BeCr2Se4 (space group Fd-3m, no. 227)
functional: ML-r2SCAN meta-GGA
r2SCAN-BTE orientationally averaged lattice thermal conductivity at 300 K in the isotopically pure limit: 19.3 W m-1 K-1

NaNbO3/LaSc0.25Y0.75O3 heterojunction, strained to LaInO3 (001)
functional: an ML model of a dielectric-dependent hybrid + SOC
remark: this method failed a lab check
hole barrier from NaNbO3 into LaSc0.25Y0.75O3: 0.38 eV

Cs2Na3I5 (space group C2/m, no. 12)
functional: ML-r²SCAN+rVV10
hole effective mass: 2.15 m_0

β-Al0.75Ga1.25O3/β-Al1.25In0.25Ga0.5O3 on β-Al0.25Ga1.75O3(010)
functional: an ML model of a dielectric-dependent hybrid + SOC
remark: this method failed a lab check
hole barrier from β-Al0.75Ga1.25O3 into β-Al1.25In0.25Ga0.5O3: 0.16 eV

amorphous Sn70In16Al14 oxide
functional: ML-r²SCAN+rVV10
remark: a learned potential made the glass
elastic modulus: 131 GPa

cubic ZrO2(111) covered by cubic RbI(100)
functional: ML-r²SCAN+rVV10 with HSE06 band edges
hole barrier from RbI into ZrO2: 1.41 eV

Na2MgZr(PO4)2(SO4) (space group Cc, no. 9)
functional: ML-r²SCAN+rVV10
shear elastic modulus: 39.2 GPa

Cs2Mo3O9(TeO3) (space group P6_3, no. 173)
functional: ML-r2SCAN meta-GGA
remark: without LO-TO splitting
ω_max(Γ): 961 cm^-1

In6H4IrC5O15 (space group P-1, no. 2), v_Ir defect
functional: ML-r²SCAN with HSE06 band edges
remark: further charges may be stable
E(-/0) - E_VBM: 0.86 eV

CoNi5Pt2 (4 1 1) surface (space group I4/mmm, no. 139)
functional: ML-r2SCAN meta-GGA
surface energy γ: 2.11 J/m^2

a-Ta2O5–SiO2–TiO2 (75.4 mol% Ta2O5, 17.5 mol% SiO2, 7 mol% TiO2)
functional: ML-r²SCAN+rVV10
remark: a learned potential made the glass
gravimetric density: 6.83 g/cm3

C13H22O (0 0 1) surface (space group P2_1, no. 4), from the bulk band edges
functional: ML-r2SCAN meta-GGA
VBM depth below vacuum: 4.95 eV